Within ML-r2SCAN meta-GGA, the (010) surface of Nb3MnC [Cmcm] is found to have an E_surf of 2.5 J/m².

Within ML-r2SCAN+rVV10, Na3Sb (10-10) [P63/mmc] on ZnAs (010) [Pbca] (remark: this method failed a lab check) is found to have an ideal work of separation of 0.6 J/m².

The (012) surface of ZrRhSi [Pnma] was studied in ML-RPBE, where its DFT (RPBE) adsorption energy for H* equals -0.7 eV.

Within ML-r2SCAN meta-GGA, a (010)-oriented surface of PtFeB4 [Pmmn, No. 59] is found to have an E_surf of 2.1 J/m².

Within ML-HSE06 + spin-orbit coupling, the In0.125Al0.375Ga0.5N/AlxGa1−xN (x = 0.5) heterojunction on GaN(0001) (remark: this method failed a lab check) is found to have a ΔE_v (In0.125Al0.375Ga0.5N relative to Al0.5Ga0.5N) of 0.2 eV.

Within ML-r2SCAN meta-GGA, a (221)-oriented surface of Au2Ca3Sr3Si [Cmmm, No. 65] is found to have an E_surf of 0.6 J/m².

Within ML-r2SCAN+rVV10, amorphous Fe71Ge29 oxide (remark: a learned potential made the glass) is found to have a Young's modulus E of 84 GPa.

Bi8Nb6Ti9Se12 [C2/m, No. 12] was studied in ML-r2SCAN+rVV10, where its B_0 equals 69 GPa.

Within ML-r2SCAN with HSE06's shift, amorphous Zr53Ta39Si8 oxide (remark: a learned potential made the glass; this method failed a lab check) is found to have a predicted E_g (Tauc) of 4.9 eV.

MgRaS2O8 [P-3m1, No. 164] was studied in ML-r2SCAN meta-GGA, where its CBM effective mass equals 0.5 m_e.

Within ML-r2SCAN and r2SCAN+rVV10, Bi2Nd2Se6 [P21/c, No. 14] is found to have a static relative permittivity of 31.

Within ML-r2SCAN meta-GGA, HgAg2SiTe4 [Pmn21, No. 31] is found to have a B_0 of 42 GPa.